Approximate values: calculated results with some random noise added.

The approximate HSE functional places the (2-/-) level's depth below the conduction band minimum for the complex formed by a lithium dopant on a gallium site and interstitial fluorine in gallium mononitride (remark: Li_Ga–F_i can rearrange into a lower defect) at about 1.39 eV.
The entry for the complex formed by a carbon dopant on an oxygen site and interstitial copper in monoclinic hafnium(IV) oxide (P2_1/c, #14) (remark: the host may rearrange around C_O–Cu_i(+4); a level of C_O–Cu_i may be missing) records the approximate HSE (0/4+) level's depth below the conduction band minimum as 3.49 eV.
The short answer is that the approximate HSE (+/2+) level's depth below the conduction band minimum for the complex formed by a lanthanum dopant on a hafnium site and interstitial hydrogen in monoclinic ordered Hf0.5Zr0.5O2 (Pc, #7, chemically ordered alloy) (remark: the host may rearrange around La_Hf–H_i(+2)) is about 4.80 eV.
The approximate HSE (4-/3-) level's depth below the conduction band minimum for the complex formed by a carbon dopant on an aluminum site and a lanthanum dopant on an aluminum site in alpha-aluminum(III) oxide (remark: C_Al–La_Al(-3) has rearranged away from the named sites; C_Al–La_Al(-4) has rearranged away from the named sites; the host may rearrange around C_Al–La_Al(-4); C_Al–La_Al(-4) may not be converged) is 1.3 eV.
The approximate HSE number for the (2-/-) level's depth below the conduction band minimum of the complex formed by a hafnium dopant on a silicon site and antisite silicon on the nitrogen sublattice in beta-trisilicon tetranitride (P6_3/m, #176) is about 0.98 eV.
With exchange and correlation described by approximate HSE, the (-/+) level's depth below the conduction band minimum for Sn on Ga's site next to a vacancy of O in beta-Ga2O3 (C2/m) (remark: at or just beyond a band edge in HSE06) is -0.6 eV.
For the (3-/-) level's depth below the conduction band minimum of the complex formed by a tin dopant on a hafnium site and interstitial copper in monoclinic hafnium(IV) oxide (remark: some electrons of Sn_Hf–Cu_i(-3) may be the host's own; the host may rearrange around Sn_Hf–Cu_i(-3)), approximate HSE yields about 0.68 eV.
Estimated (-/0) level's depth below the conduction band minimum for a vacancy of F next to a vacancy of F in CaF2 (Fm-3m) (approximate HSE): 1.34 eV.
